{"formula": "cubic GaAs(110)/tetragonal SnF4(001) heterojunction", "xc": "ML-r2SCAN+rVV10 with HSE06 band edges", "VBO (film − the substrate) [eV]": 5.29}